tetragonal ZnIn2SnP4 in I-4, at 300 K / ML-r²SCAN / isotopically pure lattice thermal conductivity 40 W/(m·K)
LaCO4 in C2, temperature: 300 / ML-r²SCAN / r2SCAN-BTE orientationally averaged lattice thermal conductivity at 300 K in the isotopically pure limit 1.99 W/(m·K)
monoclinic GeTe2 in P2_1/c, at 300 K / ML-r²SCAN / isotopically pure lattice thermal conductivity 0.56 W/(m·K)
monoclinic LiAlGe2Se4 in P2_1/c, temperature: 300 / ML-r²SCAN / r2SCAN-BTE orientationally averaged lattice thermal conductivity at 300 K in the isotopically pure limit 1.61 W/(m·K)
monoclinic LiBaBS3 in P2_1/c, temperature: 300 / ML-r2SCAN+rVV10 / r2SCAN-BTE orientationally averaged lattice thermal conductivity at 300 K in the isotopically pure limit 0.94 W/(m·K)
K3Sc3PoSe5 in P21/m, at 300 K / ML-r²SCAN / isotopically pure lattice thermal conductivity 1.77 W/(m·K)
hexagonal NaNbS2 in P6_3/mmc / ML-r2SCAN+rVV10 / r2SCAN-BTE orientationally averaged lattice thermal conductivity at 300 K in the isotopically pure limit 15.7 W/(m·K)
CdSnS3 in C2221, temperature: 300 / ML-r²SCAN / r2SCAN-BTE orientationally averaged lattice thermal conductivity at 300 K in the isotopically pure limit 2.70 W/(m·K)